amorphous (Al2O3)0.586(Y2O3)0.138(SiO2)0.172(ZrO2)0.103 by ML-r2SCAN+rVV10 (remark: a learned potential made the glass) -> density (d) 3.61 g/cc
amorphous Si65Ir26Ca9 oxide by ML-r2SCAN+rVV10 (remark: a learned potential made the glass) -> density (d) 3.71 g/cc
Sn$_{0.57}$Si$_{0.29}$Al$_{0.14}$ amorphous alloy by ML-r2SCAN+rVV10 (remark: a learned potential made the glass) -> density (d) 5.09 g/cc
amorphous Sb16Nb45Se39 by ML-r2SCAN+rVV10 (remark: a learned potential made the glass) -> density (d) 6.36 g/cc
Zr$_{0.45}$Ta$_{0.28}$P$_{0.14}$Cu$_{0.13}$ amorphous alloy by ML-DFT-r2SCAN (remark: a learned potential made the glass) -> density (d) 9.18 g/cc
a-Al$_{0.78}$B$_{0.08}$Ca$_{0.07}$Si$_{0.07}$O$_{1.5}$ by ML-r2SCAN+rVV10 (remark: a learned potential made the glass) -> density (d) 2.97 g/cc
amorphous Fe71Pt22Ta7 by ML-DFT-r2SCAN (remark: a learned potential made the glass) -> density (d) 11.29 g/cc
amorphous Te57Co23Ti15Al5 oxide by ML-r2SCAN+rVV10 (remark: a learned potential made the glass) -> density (d) 5.14 g/cc